Estimates, from a fitted model

Sample: nitrogen(III) fluoride (NF₃). Known ML-estimated formation enthalpy: -0.56 eV per atom.